Calculated results with some random noise added

zinc-blende BAs, Br interstitial with charge +1 | approximate r2SCAN | long-range migration barrier (in all three dimensions) 1.14 eV
InP [F-43m], N on interstitial sites with charge +1, zinc-blende, unpaired electrons: 2 | approximate HSE06 (remark: If the spin changes on the way, to 0 unpaired electrons, the barrier in r2SCAN could be as low as 1.08 eV; If the spin changes on the way, to 0 unpaired electrons, the barrier in HSE06 could be as low as 1.18 eV) | rate-limiting migration barrier (in all three dimensions) 1.63 eV
GaN [P63mc], mobile interstitial Ag carrying total charge +1, wurtzite | approximate HSE06 | hopping barrier for long-range diffusion (within the (0 0 1) plane) 0.48 eV
Si2N2O, mobile interstitial La, q = +3, orthorhombic | approximate r2SCAN | energy barrier for diffusion (excluding formation) (along [0 0 1]) 1.17 eV
fluorite CaF2, La_i with charge +3 | approximate r2SCAN | hopping barrier for long-range diffusion (in all three dimensions) 2.84 eV